At the ML-r2SCAN+rVV10 level, BiMoO3 (P21/c) (remark: without LO-TO splitting) shows a highest-frequency Γ mode without LO–TO splitting of 654 cm⁻¹.